{"compound": "BaPo2O3 (010) surface", "space_group": "Pnma, orthorhombic", "system": "from the bulk band edges", "method": "ML-r2SCAN+rVV10", "ionisation energy [eV]": 4.02}
{"compound": "Ba4LiScCr2Se9 (10-14) surface", "space_group": "R-3c, rhombohedral", "system": "from the bulk band edges", "method": "ML-r²SCAN", "ionisation energy [eV]": 4.46}
{"compound": "Pr2O2S (10-10) surface", "space_group": "P-3m1, trigonal", "system": "from the bulk band edges", "method": "ML-HSE", "remark": "4f levels left out", "ionisation energy [eV]": 6.42}
{"compound": "CsGaF3 (110) surface", "space_group": "Fm-3m, cubic", "system": "from the bulk band edges", "method": "ML-HSE", "ionisation energy [eV]": 6.93}
{"compound": "Rb2ZnH6", "space_group": "Fm-3m", "system": "(111) surface, from the bulk band edges", "method": "ML-HSE", "ionisation energy [eV]": 4.95}
{"compound": "BaPt2O5 (111) surface", "space_group": "Fmmm, orthorhombic", "system": "from the bulk band edges", "method": "ML-HSE", "ionisation energy [eV]": 5.89}
{"compound": "Na2PtF4 (100) surface", "space_group": "P4/ncc, tetragonal", "system": "from the bulk band edges", "method": "ML-r²SCAN", "ionisation energy [eV]": 4.74}
{"compound": "CuC4N6 (001) surface", "space_group": "Pnma, orthorhombic", "system": "from the bulk band edges", "method": "ML-r2SCAN+rVV10", "ionisation energy [eV]": 7.02}